Estimated by a model fitted to DFT

* zinc-blende AlAs, nearest-neighbor pair of an extra, interstitial Fe atom and Na on the Al site: ML-HSE06 (remark: shallow levels aren't counted) 0/-1 level relative to the VBM 0.97 eV
* silicon, substitutional Pd on the Si sublattice next to Sn on the Si site: surrogate HSE06 pair binding energy (Pd_Si(+1) + Sn_Si(0) → Pd_Si–Sn_Si(+1)) 0.24 eV
* wurtzite ZnO, P at a site normally held by O paired with substitutional Ti on the Zn site at nearest-neighbour distance: ML-HSE06 binding energy of the neutral pair 2.3 eV
* HfSiO4 [I41/amd], Cd on Si's site next to F on O's site: ML-estimated HSE06 (remark: shallow levels aren't counted) transition level above valence band (-1/-3) 6.43 eV
* h-BN, Be_B-P_N complex: estimated HSE06 binding energy (attraction positive) for Be_B(-1) + P_N(0) → Be_B–P_N(-1) -0.09 eV
* SiC [F-43m], Ti(C) diffusing via V(C) in the 0 charge state, 3C: ML-r2SCAN migration enthalpy 5.26 eV
* InGaZnO4 [P2/m], N on the O sublattice in the first coordination shell of the Ti-on-In substitution, an ordered alloy: ML-predicted HSE06 stabilization energy of the pair in N_O(+5) + Ti_In(+1) → N_O–Ti_In(+6) -1.23 eV
* tetragonal GeO2, N substituting for O paired with a Be_i interstitial: ML-predicted HSE06 (remark: shallow levels aren't counted) +2/+1 ionization level above the VBM 0.47 eV
* Si3N4, Ti on interstitial sites in charge state 0, β-phase: surrogate r2SCAN migration energy 0.62 eV
* InP [F-43m], S interstitial in charge state -2, zinc-blende: estimated r2SCAN migration barrier 1.14 eV
* wurtzite GaN, Fe on Ga's site next to interstitial Cu: ML-HSE06 Fermi-level-dependent binding energy at mid-gap 0.33 eV
* β-Ga2O3, single C atom replacing O directly beside a vacancy on the Ga sublattice: surrogate HSE06 complex binding energy for total charge -3 0.29 eV
* CaF2, Cl(F) diffusing via V(F) in the +1 charge state, fluorite-type: estimated r2SCAN migration barrier 1.7 eV
* rhombohedral LaAlO3, S interstitial with charge +2: ML-estimated r2SCAN migration barrier 1.45 eV
* monoclinic HfO2, nitrogen interstitial beside barium in place of one hafnium atom: estimated HSE06 (remark: shallow levels aren't counted) transition level above valence band (+1/0) 1.65 eV
* 2H-WSe2, Be_W-Na_i complex: ML-estimated HSE06 complex binding energy, Be_W(-4) + Na_i(+1) → Be_W–Na_i(-3) 1.71 eV
* rutile SnO2 [P42/mnm], nearest-neighbour pair of one F atom in place of a host O atom and the B_Sn substitutional defect: ML-estimated HSE06 (remark: shallow levels aren't counted) +1/0 level relative to the VBM 0.54 eV
* bulk 2H-MoS2, complex of Zr substituting for Mo and a single Ta atom replacing Mo at nearest-neighbour separation: ML-estimated HSE06 neutral binding energy -0.16 eV
* sapphire (Al2O3), Hf atom occupying an Al site paired with a Cl interstitial: ML-predicted HSE06 stabilization energy of the pair in Hf_Al(+1) + Cl_i(0) → Hf_Al–Cl_i(+1) 0.64 eV
* rutile TiO2, interstitially diffusing Ru carrying total charge +3: ML-estimated r2SCAN migration energy 2.04 eV
* α-quartz SiO2, empty Si lattice site directly beside K at an interstitial site: estimated HSE06 neutral binding energy 6.55 eV
* BeO [P63mc], interstitial Fe diffusion, wurtzite, charge +2: ML-estimated r2SCAN migration energy 1.67 eV
* zinc-blende ZnSe, Fe on the Zn site next to Te at a Se site: ML-estimated HSE06 pair binding energy at total charge 0 0.22 eV
* YF3 [Pnma], migration of interstitial Fe, orthorhombic, charge +2: ML-estimated r2SCAN hopping barrier for long-range diffusion 1.51 eV
* Au, Zr_Au-V_Au pair, fcc: ML-r2SCAN hopping barrier for long-range diffusion 0.9 eV
* GaAs [F-43m], O_As bound to a nearest-neighbour As vacancy [-2], zinc-blende: ML-r2SCAN kinetic barrier to long-range diffusion 2.68 eV
* GaSb, Pt_int carrying total charge +2, zinc-blende: ML-estimated r2SCAN migration barrier 0.78 eV
* hexagonal La2O3 [P-3m1], complex of interstitial Fe and an extra, interstitial H atom: surrogate HSE06 (remark: shallow levels aren't counted) ε(0/-1) referenced to the valence band edge 3.76 eV
* HfZrO4 [Pc], F on O's site next to interstitial Li, an ordered alloy: ML-predicted HSE06 complex binding energy with E_F at mid-gap -0.13 eV
* m-ZrO2, interstitial Fe next to interstitial H: ML-HSE06 (remark: shallow levels aren't counted) position of the +3/+2 level above the VBM 2.15 eV
* bixbyite In2O3 [Ia-3], complex of C at a site normally held by O and one P atom in place of a host In atom at nearest-neighbour separation: surrogate HSE06 binding energy (attraction positive) for C_O(+2) + P_In(+2) → C_O–P_In(+4) 1.61 eV
* C, C-site Cl with an adjacent C vacancy, q = -1, diamond-cubic: estimated HSE06 kinetic barrier to long-range diffusion 7 eV